Q: What does ML-r²SCAN+rVV10 give for CaY6ThON7 (space group P4/mmm)?
A: The estimated bandgap is 0.00 eV.

Task: estimate the ML-r²SCAN result for LaCu12Be (space group Fm-3c).
Answer: incompressibility 130 GPa

Task: estimate the ML model of the study of a defect (r²SCAN, against HSE06's band edges) result for the hydrogen interstitial (H(i)) in TaAg3Te2O2 (space group #35) (remark: further charges may be stable).
Answer: formation energy of the defect with the Fermi level at mid-gap, under growth conditions that favour it 1.56 eV

Q: What does ML-r²SCAN give for SbSO4F (space group #12)?
A: The ε∞ is 3.02.

Q: What does ML-HSE give for Hg2AlRbSe2S2 (space group #23)?
A: The ε∞ is 5.15.

Task: estimate the ML-r²SCAN+rVV10 result for SnAu4Sr2Sb3 (112) (space group #115).
Answer: E_vac − EF 4.12 eV

Q: What does ML-DD-RSH-CAM give for a magnesium monovacancy (V(Mg)) in Mg2Sr2GeSi (space group #99) (remark: further charges may be stable)?
A: The (0/-) CTL above the VBM is 0.00 eV.

Task: estimate the ML-r²SCAN result for In2FeSbAs4 (space group #147).
Answer: incompressibility 55 GPa

Q: What does ML-r²SCAN give for I-doped Al at 450 K?
A: The ΔG_seg at grain boundaries is -1.81 eV.

Q: What does ML-r²SCAN+D3 give for amorphous Ge27S30Se31Te12 (remark: a learned potential made the glass)?
A: The energy of formation is -0.16 eV/atom.

Q: What does ML-r²SCAN give for MoTa2C3 (space group #12)?
A: The resistivity ρ at 300 K is 45.8 μΩ cm.

Q: What does ML-r²SCAN+rVV10 with HSE06 band edges give for the InVO4(001)/WS2(0001) heterojunction?
A: The valence band lineup (InVO4 measured from WS2) is -1.54 eV.

Q: What does ML-r²SCAN give for Ca9In4 (space group I4/m)?
A: The shear modulus is 12.9 GPa.

Task: estimate the ML-r²SCAN+rVV10 with HSE06 band edges result for Ta(110) on top of scheelite-type PbWO4(001).
Answer: Schottky barrier to the conduction band 1.30 eV

Q: What does ML-r²SCAN+U+rVV10 give for Cd2Na14O9 (space group #147) (remark: without LO-TO splitting)?
A: The ω_max(Γ) is 481 cm-1.

Task: estimate the ML-HSE result for ZnAl10O16 (space group Cm).
Answer: estimated bandgap 6.10 eV

Q: What does ML-r²SCAN give for the ZnS(110)/WC interface?
A: The γ_int is 2.45 J m-2.

Task: estimate the ML-r²SCAN result for CaRh6Ge3Sn (space group #187).
Answer: estimated bandgap 0.00 eV

Q: What does ML-HSE give for a carbon atom occupying an oxygen lattice site (C(O)) in BaNaP3O9 (space group #19) (remark: further charges may be stable)?
A: The (0/-) CTL above the VBM is 3.25 eV.

Q: What does ML-r²SCAN+rVV10 with HSE06 band edges give for S vacancy in Cu2WS4 (space group I-42m) (remark: further charges may be stable)?
A: The (+/0) CTL above the VBM is 0.38 eV.

Task: estimate the ML-r²SCAN result for AlRuCrTi (space group #216).
Answer: ε∞ 24.3

Task: estimate the ML-r²SCAN+rVV10 result for Cs2P3Se6 (space group #14).
Answer: mh* 2.27 mₑ

Task: estimate the ML-r²SCAN result for Cu3Bi2Cs3S6 (space group #13).
Answer: shear modulus 11.2 GPa

Q: What does ML-r²SCAN give for Fe3Au2Cs (space group #166)?
A: The estimated bandgap is 0.00 eV.